crystal & space group & method & result \\
\hline
YNi2CuGa4 & R-3m & ML-r2SCAN & shear modulus G 49 GPa \\
Cl6 Li1 Th1 Tl1 & Cc & ML-r2SCAN+rVV10 & effective mass of a hole (m*h) 3.06 m_e \\